Estimated by a model fitted to DFT

{"compound": "hexagonal lanthanum sesquioxide", "system": "lithium–chlorine complex (Li_i–Cl_O)", "method": "ML-hybrid DFT (HSE06)", "E_b for (Cl_O-Li_i)• formed from Cl_O× + Li_i• (energy released on pairing) [eV]": 0.17}
{"compound": "monoclinic zirconium(IV) oxide", "system": "cobalt–iodine complex (Co_i–I_O)", "method": "estimated hybrid DFT (HSE06)", "E_b for (I_O-Co_i)′ formed from I_O′ + Co_i× (energy released on pairing) [eV]": 0.58}